Estimates, from a fitted model

# ML-estimated energy gap [eV]
RbAg$_{2}$TeS$_{6}$, 2.05
CsSc(SeO4)2 (P-3m1), 4.93
Ba$_{3}$Sc$_{2}$Cu$_{2}$Te$_{2}$O$_{5}$, 2.26
Ce(InTe$_{2}$)$_{3}$, 0.67
Tl2S3, 1.67
Sr$_{11}$SiSb$_{2}$Se$_{14}$S$_{2}$, 2.07
K2Hg3S4, 2.53
LaI$_{0.4}$Br$_{0.6}$O, 5.00
Cs0.85Cu0.15Cl2, 1.95
Eu$_{0.9}$Ba$_{0.1}$Se (Fm$\bar{3}$m, #225), 2.08
Tl$_{0.75}$Ga$_{5.187}$Cu$_{0.472}$Se$_{7.591}$, 1.85
Sm$_{0.8}$Tb$_{1.2}$O$_{3}$, 4.65
Ga0.24Fe2.76V2O8, 0.87
AgSe3Sc, 0.94
Cs0.05Rb0.95BeF3, 10.12
Rb$_{0.9}$Cs$_{0.1}$YP$_{2}$O$_{7}$, 7.04
CrPRu, 0.33
Yb$_{3}$SbO$_{3}$, 1.04
Sb$_{2}$Se$_{2.57}$S$_{0.43}$, 1.19
Nb$_{12}$CrO$_{33}$, 3.15
In$_{2}$TeP$_{8}$Rh$_{3}$S$_{19}$, 1.95
Ti$_{1.007}$Se$_{0.3}$S$_{1.7}$, 0.48
CsSmSe$_{2}$, 2.89
LaTlO$_{3}$, 2.39